ML estimates:

Bi4 Cu3 Ir1 O48 P9 Ti3 (R$\bar{3}$, no. 148)
functional: ML-r²SCAN+U
hole effective mass: 9.8 mₑ

O6 Sb2 Sn1 (Pnma, no. 62), (001)-oriented surface
functional: ML-DFT-r2SCAN
surface formation energy: 0.50 J/m2

trirutile Bi$_2$MgO$_6$(100)/hexagonal WSe$_2$(0001) heterostructure
functional: ML-r²SCAN+rVV10 with HSE06 band edges
valence-band offset (Bi$_2$MgO$_6$ minus WSe$_2$): -1.77 eV

a-Ga$_4$Se$_7$S$_{89}$ (at.%)
functional: ML-r²SCAN+rVV10
remark: a learned potential made the glass
E-modulus: 11.0 GPa

Ni1 Rh2 (Fd$\bar{3}$m, no. 227), (210)-oriented surface
functional: ML-DFT-r2SCAN
surface formation energy: 2.33 J/m2

NaTaO$_3$/BaHf$_{0.25}$Zr$_{0.75}$O$_3$ heterojunction, coherently strained to (001)-oriented PbHf$_{0.75}$Ti$_{0.25}$O$_3$
functional: an ML model of a dielectric-dependent hybrid + spin-orbit coupling
remark: this method failed a lab check
conduction-band offset (BaZr$_{0.75}$Hf$_{0.25}$O$_3$ minus NaTaO$_3$): 1.10 eV

amorphous Cu64P15Co21
functional: ML-DFT-r2SCAN
remark: a learned potential made the glass
density: 8.23 g/cm^3

O7 Rb2 U2 (C2/m, no. 12)
functional: ML-DFT-HSE06
high-frequency dielectric constant: 3.41